Values estimated by a neural network for materials that may not exist (not simulated directly):

With an ML model of a dielectric-dependent hybrid + SOC, we obtain for the interface of SrTi$_{0.75}$Ge$_{0.25}$O$_3$ with Ba$_{0.5}$Sr$_{0.5}$TiO$_3$, strained to Sr$_{0.5}$Pb$_{0.5}$Zr$_{0.75}$Ge$_{0.25}$O$_3$ (001) (remark: this method failed a lab check) an E$_c$(Ba$_{0.5}$Sr$_{0.5}$TiO$_3$) - E$_c$(SrTi$_{0.75}$Ge$_{0.25}$O$_3$) of -0.2 eV.

Calculations on SrSnO3/BaZr0.75Sn0.25O3 on SrZr0.25Sn0.75O3(001) with an ML model of a dielectric-dependent hybrid + SOC (remark: this method failed a lab check) yield an E$_c$(BaZr$_{0.75}$Sn$_{0.25}$O$_3$) - E$_c$(SrSnO$_3$) of 1.7 eV.

With an ML model of a dielectric-dependent hybrid + SOC, we obtain for β-Al0.5Ga1.5O3/β-AlIn0.5Ga0.5O3 on β-Al1.25Ga0.75O3(001) (remark: this method failed a lab check) an E$_c$(β-AlIn$_{0.5}$Ga$_{0.5}$O$_3$) - E$_c$(β-Al$_{0.5}$Ga$_{1.5}$O$_3$) of -0.4 eV.

Calculations on the interface of CaSnO$_3$ with SrSnO$_3$, strained to PrScO$_3$ (001) with an ML model of a dielectric-dependent hybrid + SOC (remark: this method failed a lab check) yield an E$_c$(SrSnO$_3$) - E$_c$(CaSnO$_3$) of -0.2 eV.

With an ML model of a dielectric-dependent hybrid + SOC, we obtain for β-In0.25Ga1.75O3/β-Al0.75Ga1.25O3 on β-Ga2O3(001) (remark: this method failed a lab check) an E$_c$(β-Al$_{0.75}$Ga$_{1.25}$O$_3$) - E$_c$(β-In$_{0.25}$Ga$_{1.75}$O$_3$) of 0.8 eV.

Calculations on the interface of Ba$_{0.5}$Sr$_{0.5}$Hf$_{0.75}$Ti$_{0.25}$O$_3$ with NaNbO$_3$, strained to KNbO$_3$ (001) with an ML model of a dielectric-dependent hybrid + SOC (remark: this method failed a lab check) yield an E$_c$(NaNbO$_3$) - E$_c$(Ba$_{0.5}$Sr$_{0.5}$Hf$_{0.75}$Ti$_{0.25}$O$_3$) of -1.2 eV.

With an ML model of a dielectric-dependent hybrid + SOC, we obtain for SrZr0.5Ti0.5O3/Ba0.5Ca0.5Hf0.5Ti0.5O3 on La0.5Y0.5ScO3(001) (remark: this method failed a lab check) an E$_c$(Ba$_{0.5}$Ca$_{0.5}$Hf$_{0.5}$Ti$_{0.5}$O$_3$) - E$_c$(SrZr$_{0.5}$Ti$_{0.5}$O$_3$) of -0.2 eV.

With an ML model of a dielectric-dependent hybrid + SOC, we obtain for the interface of BaZr$_{0.75}$Ti$_{0.25}$O$_3$ with K$_{0.5}$Na$_{0.5}$TaO$_3$, strained to LaScO$_3$ (001) (remark: this method failed a lab check) an E$_c$(K$_{0.5}$Na$_{0.5}$TaO$_3$) - E$_c$(BaZr$_{0.75}$Ti$_{0.25}$O$_3$) of -0.5 eV.

With an ML model of a dielectric-dependent hybrid + SOC, we obtain for the interface of SrSnO$_3$ with LaAl$_{0.25}$Sc$_{0.75}$O$_3$, strained to KNbO$_3$ (001) (remark: this method failed a lab check) an E$_c$(LaAl$_{0.25}$Sc$_{0.75}$O$_3$) - E$_c$(SrSnO$_3$) of 2.5 eV.

With an ML model of a dielectric-dependent hybrid + SOC, we obtain for the interface of PbHf$_{0.75}$Sn$_{0.25}$O$_3$ with BaSnO$_3$, strained to PbHf$_{0.75}$Sn$_{0.25}$O$_3$ (001) (remark: this method failed a lab check) an E$_c$(BaSnO$_3$) - E$_c$(PbHf$_{0.75}$Sn$_{0.25}$O$_3$) of -1.7 eV.

Calculations on the interface of NaSbO$_3$ with KTa$_{0.5}$Sb$_{0.5}$O$_3$, strained to Ba$_{0.5}$Pb$_{0.5}$TiO$_3$ (001) with an ML model of a dielectric-dependent hybrid + SOC (remark: this method failed a lab check) yield an E$_c$(KTa$_{0.5}$Sb$_{0.5}$O$_3$) - E$_c$(NaSbO$_3$) of 2.3 eV.

Calculations on the interface of Na$_{0.5}$Ag$_{0.5}$NbO$_3$ with SrHfO$_3$, strained to AgNbO$_3$ (001) with an ML model of a dielectric-dependent hybrid + SOC (remark: this method failed a lab check) yield an E$_c$(SrHfO$_3$) - E$_c$(Na$_{0.5}$Ag$_{0.5}$NbO$_3$) of 2.8 eV.